Approximate values from a learned model.

Calculations on Pt2Ag2Zn3 (C2/m) with ML-DFT-r2SCAN yield a volume-normalized absorption cross section of a small nanosphere in water (400–700 nm) of 25.2 μm²/μm³.
Calculations on Zr6Mn2CrPd3 intermetallic (C2, monoclinic) with ML-DFT-r2SCAN yield a volume-normalized absorption cross section of a small nanosphere in water (400–700 nm) of 15.8 μm²/μm³.
With ML-DFT-r2SCAN, we obtain for LaCa8Pd6 intermetallic (R-3, rhombohedral) a volume-normalized absorption cross section of a small nanosphere in water (400–700 nm) of 32.7 μm²/μm³.
Calculations on Rh3Bi intermetallic (Pm-3m, cubic) with ML-DFT-r2SCAN yield a volume-normalized absorption cross section of a small nanosphere in water (400–700 nm) of 8.11 μm²/μm³.
Calculations on BaCoIrAl5 intermetallic (Imm2, orthorhombic) with ML-DFT-r2SCAN yield a volume-normalized absorption cross section of a small nanosphere in water (400–700 nm) of 20.1 μm²/μm³.
Calculations on Dy2Pt3ZnAl4 intermetallic (P-4m2, tetragonal) with ML-DFT-r2SCAN yield a volume-normalized absorption cross section of a small nanosphere in water (400–700 nm) of 28.0 μm²/μm³.
With ML-DFT-r2SCAN, we obtain for yttrium magnesium palladium arsenide (Y3Mg3PdAs2) (P-62m, hexagonal) a volume-normalized absorption cross section of a small nanosphere in water (400–700 nm) of 14.8 μm²/μm³.
Calculations on YSb3Ni (P21/m, monoclinic) with ML-DFT-r2SCAN yield a volume-normalized absorption cross section of a small nanosphere in water (400–700 nm) of 13.1 μm²/μm³.
Calculations on strontium silver phosphide (Sr3Ag3P) (Cmcm, orthorhombic) with ML-DFT-r2SCAN yield a volume-normalized absorption cross section of a small nanosphere in water (400–700 nm) of 27.6 μm²/μm³.
With ML-DFT-r2SCAN, we obtain for La2PdIr3Ga4 intermetallic (P-4m2, tetragonal) a volume-normalized absorption cross section of a small nanosphere in water (400–700 nm) of 15.9 μm²/μm³.
Calculations on Mg18AlGa11Ru2 intermetallic (I-4, tetragonal) with ML-DFT-r2SCAN yield a volume-normalized absorption cross section of a small nanosphere in water (400–700 nm) of 10.3 μm²/μm³.
With ML-DFT-r2SCAN, we obtain for Pd4Sn intermetallic (Fdd2, orthorhombic) a volume-normalized absorption cross section of a small nanosphere in water (400–700 nm) of 20.3 μm²/μm³.